ML estimates for known or invented materials (not first-principles results).

Within ML-r2SCAN+rVV10, the PdCoO$_2$ (0001)/LaTe (100) interface (remark: this method failed a lab check) is found to have an ideal work of separation of 3.6 J/m^2.

Within ML-r²SCAN, a-(SiO$_2$)$_{0.722}$(MgO)$_{0.247}$(Al$_2$O$_3$)$_{0.031}$ (remark: a learned potential made the glass) is found to have a ΔE$_{form}$ of -2.9 eV per atom.

Within ML-r2SCAN with HSE06's shift, amorphous Si69La19Al12 oxynitride with 53% N (remark: a learned potential made the glass; this method failed a lab check) is found to have a predicted optical band gap (Tauc) of 4.7 eV.

Within ML-r2SCAN+U, the (310) surface of ordered Rb$_{0.5}$Na$_{0.5}$MoO$_2$ in P2/m (from the bulk band edges) is found to have a VBM depth below vacuum of 2.9 eV.

Zinc-site promethium in MgZn$_2$N$_2$ in P$\bar{3}$m1 was studied in ML-DD-RSH-CAM (remark: further charges may be stable; 4f levels left out), where its (0/+) thermodynamic transition level above the valence band edge equals 1.7 eV.

Within ML-r2SCAN+rVV10, CuAu(101) on CaO(110) (rock salt structure) (remark: this method failed a lab check) is found to have an ideal work of separation of 1.4 J/m^2.

Be$_3$B$_8$O$_6$N$_6$ in Pmm2 was studied in ML-r²SCAN, where its m$_h$* equals 1.1 m_0.

Zr$_3$W$_2$Mn$_3$ in P6$_3$/mcm was studied in ML-r²SCAN, where its predicted band-gap energy equals 0.0 eV.

The (10$\bar{1}$0) surface of AcPtBi in P6$_3$/mmc was studied in an ML model of the study of adsorption in HSE06 (starting from r2SCAN's structures), where its ΔE_O* (HSE06) equals -0.9 eV.

Within ML-r²SCAN, AgAuBi in F-43m is found to have a predicted band-gap energy of 0.0 eV.

Interstitial H in ZnSnP2 in I-42d (in the growth that favours it most) was studied in ML-r2SCAN with HSE06 band edges (remark: further charges may be stable), where its formation energy with the Fermi level at midgap equals 1.6 eV.

Within ML-r²SCAN, amorphous Al77Y11Si8Sc4 oxide (remark: a learned potential made the glass) is found to have a ΔE$_{form}$ of -3.2 eV per atom.